Machine-learning estimates, not calculations

When C on O's site next to K on Hf's site in HfZrO4 (Pc) (an ordered alloy) is calculated with ML-HSE06 (remark: shallow levels aren't counted), the transition level above valence band (+1/-1) is 3.45 eV. When the Ag-Si pair (Ag(Al)–Si(O)) in theta-aluminium oxide (C2/m, monoclinic) is calculated with ML-HSE06 (remark: shallow levels aren't counted), the transition level above valence band (0/-2) is 4.05 eV. When the N-O pair (N(Si)–Oᵢ) in 4H-carborundum is calculated with estimated HSE06 (remark: shallow levels aren't counted), the transition level above valence band (+1/-1) is 1.74 eV. We ran ML-predicted HSE06 on the Cl-Ni pair (Cl(N)–Niᵢ) in wurtzite aluminium nitride (remark: shallow levels aren't counted) and found that its transition level above valence band (+4/+3) is 0.48 eV. We ran ML-predicted HSE06 on the Hf-Sn pair (Hf(B)–Sn(B)) in h-boron nitride (remark: shallow levels aren't counted) and found that its transition level above valence band (0/-1) is 4.59 eV. We ran estimated HSE06 on the Ag-Sc pair (Ag(Sr)–Sc(Ti)) in tetragonal strontium titanium oxide (remark: shallow levels aren't counted) and found that its transition level above valence band (0/-1) is 0.55 eV. When Al on Si's site next to interstitial Ni in zinc-blende SiGe (F-43m) (an ordered alloy) is calculated with ML-HSE06 (remark: shallow levels aren't counted), the transition level above valence band (0/-1) is 0.43 eV. We ran ML-predicted HSE06 on the Cl-Sn pair (Cl(P)–Sn(In)) in zinc blende indium monophosphide (F4̄3m, cubic) (remark: shallow levels aren't counted) and found that its transition level above valence band (+2/+1) is 0.47 eV. We ran ML-estimated HSE06 on the C-Mg pair (C(O)–Mg(Ge)) in rutile germanium oxide (remark: shallow levels aren't counted) and found that its transition level above valence band (0/-2) is 2.99 eV. When Sc on Si's site next to Sn on Si's site in alpha-quartz SiO2 (P3221) is calculated with estimated HSE06 (remark: shallow levels aren't counted), the transition level above valence band (-1/-2) is 7.18 eV. When the B-In pair (B(Si)–In(Si)) in sinoite (disilicon dinitride oxide) is calculated with surrogate HSE06 (remark: shallow levels aren't counted), the transition level above valence band (0/-1) is 1.24 eV. We ran ML-predicted HSE06 on Ag on Si's site next to interstitial Cl in diamond cubic Si (Fd-3m) (remark: shallow levels aren't counted) and found that its transition level above valence band (0/-1) is 0.9 eV.